# Properties predicted by machine learning for materials that may not exist (not first-principles results)

Compound  System  Theory  Remark  Transition level above valence band (0/-1) [eV]
zircon (ZrSiO4)  Al atom occupying a Si lattice site  ML-r²SCAN  further charges may be stable  0.88